- PdIr5S8 (space group No. 216): ML-r2SCAN meta-GGA G-modulus 36.3 GPa
- RhPd2Zn3Ga3 (11-21) (space group No. 189): ML-RPBE ΔE_ads(COOH) at the RPBE level -0.41 eV